Estimates, from a fitted model

For each compound: ML-estimated incompressibility [GPa]; ML-estimated modulus of rigidity [GPa]; ML-estimated volume per atom [Å³]; ML-estimated Debye θ [K]; ML-estimated melting temperature T_m [K]
Cu1 Ge2 O9 Rb4 Te1, 40.0, 18.8, 18.13, 264, 1200
Ca3 Co2 Tb1, 31.0, 13.0, 29.4, 195, 880
Ag1 Ge1 Sm1 [No. 189], 89, 53, 21.2, 305, 1700
LiB2Pt2C, 194, 64, 11.17, 321, 1600
Ba0.1264Al0.8Co6.1936W0.88, 189, 82, 12.09, 390, 1500
As4EuFe4Na, 56, 34.0, 17.85, 259, 1300
As2 Ca3, 44.5, 24.8, 28.2, 296, 1800
Cu2 O4 Si1, 96, 54, 10.56, 479, 1500